Rough figures, taken from calculations and perturbed at random.

At the approximate hybrid DFT (HSE06) level, the binding energy (neutral pair from neutral constituents, positive means attraction) for B on Ga's site next to O on As's site in zinc-blende GaAs (F-43m) is about 0.44 eV.
When the zinc–magnesium complex (Zn_Ga–Mg_Ga) in GaN (gallium nitride) is treated with approximate hybrid DFT (HSE06), the binding energy (neutral pair from neutral constituents, positive means attraction) is about 0.2 eV.
In the approximate hybrid DFT (HSE06) description of the vacancy–nitrogen complex (V_Ga–N_O) in monoclinic InGaZnO₄ (IGZO) (P2/m, #10, an ordered alloy) (remark: the host may rearrange around N_O–v_Ga(0); the host may rearrange around v_Ga(0); v_Ga can rearrange into a lower defect), the binding energy (neutral pair from neutral constituents, positive means attraction) is 3.84 eV.
The binding energy (neutral pair from neutral constituents, positive means attraction) for the strontium–silicon complex (Sr_La–Si_Al) in rhombohedral LAO (R-3c, #167), according to approximate hybrid DFT (HSE06), is 5.13 eV.
Question: For the fluorine–tin complex (Fᵢ–Sn_Hf) in monoclinic hafnia (remark: Sn_Hf–F_i can rearrange into a lower defect; the host may rearrange around F_i(0); F_i can rearrange into a lower defect), what is the binding energy (neutral pair from neutral constituents, positive means attraction) in approximate hybrid DFT (HSE06)? Answer: 0.07 eV.
Going by approximate hybrid DFT (HSE06), the binding energy (neutral pair from neutral constituents, positive means attraction) for the carbon–aluminum complex (C_O–Al_Zr) in monoclinic HfZrO₄ (HZO) (Pc, #7, an ordered alloy) should be about 3.35 eV.
Q: What is the approximate hybrid DFT (HSE06) binding energy (neutral pair from neutral constituents, positive means attraction) for an oxygen divacancy (V_O–V_O) in m-hafnia? A: 0.3 eV.
Method: approximate hybrid DFT (HSE06); property: binding energy (neutral pair from neutral constituents, positive means attraction); structure: the niobium–magnesium complex (Nb_Ti–Mg_Ti) in anatase titanium dioxide (I4₁/amd, #141); value: 2.3 eV.
Note that the approximate hybrid DFT (HSE06) binding energy (neutral pair from neutral constituents, positive means attraction) for the zirconium–phosphorus complex (Zr_Si–P_Si) in alpha-quartz silica is about 1.1 eV.
Approximate hybrid DFT (HSE06) | the gallium–fluorine complex (Ga_Sn–F_O) in tetragonal tin monoxide | binding energy (neutral pair from neutral constituents, positive means attraction) | 1.29 eV
Note on the zirconium–fluorine complex (Zr_Al–F_O) in α-aluminum oxide: binding energy (neutral pair from neutral constituents, positive means attraction) with approximate hybrid DFT (HSE06) is 1.67 eV.
With the approximate hybrid DFT (HSE06) functional, the binding energy (neutral pair from neutral constituents, positive means attraction) for the niobium–indium complex (Nb_Hf–In_Hf) in monoclinic hafnia (P2₁/c, #14) works out to 3.5 eV.
In the case of the fluorine–beryllium complex (Fᵢ–Be_Ga) in GaN (gallium nitride) (remark: Be_Ga–F_i can rearrange into a lower defect; F_i can rearrange into a lower defect), the binding energy (neutral pair from neutral constituents, positive means attraction) from approximate hybrid DFT (HSE06) is about 1.82 eV.
For the magnesium–magnesium complex (Mg_C–Mg_C) in cubic C (carbon) (Fd-3m, #227), the binding energy (neutral pair from neutral constituents, positive means attraction) at the approximate hybrid DFT (HSE06) level of theory is about 2.22 eV.
